Approximate values from a learned model for real and hypothetical materials.

Formula  Space group  Method  Hyperbolic bandwidth [eV]
TaNi12Cu3  P4/mmm  ML-r2SCAN  0.000
Y₃Co₂Ga₄  C2/m  ML-r2SCAN  0.000
CuAl6Ga2  P-62m  ML-r2SCAN  0.000
NiCu₂As₂  C2/c  ML-r2SCAN  0.000